Surrogate-model predictions for known or invented materials (not calculations).

Crystal; Method; Electron barrier [eV]
ZrO2(001) (tetragonal zirconia structure)/Os(0001) interface; ML-r2SCAN+rVV10 with HSE06 band edges; 1.78